61HfO2·21ZrO2·18MgO glass; ML-r2SCAN+rVV10 (remark: a learned potential made the glass); elastic modulus: 145 GPa
Cs2PbTe2 (space group P-1); ML-r2SCAN+rVV10; modulus of rigidity (G): 4.43 GPa